Machine-learning estimates, not calculations

formula  space group  case  method  result
InGaZnO4  P2/m  nearest-neighbor pair of Ti replacing an In atom and Ta replacing an In atom, an ordered alloy  surrogate HSE06  binding energy (positive if they attract) (between neutral defects) -0.39 eV
alpha-quartz SiO2  P3221  nearest-neighbour pair of Re substituting for Si and substitutional Nb on the Si site  surrogate HSE06  equilibrium binding energy at mid-gap 0.35 eV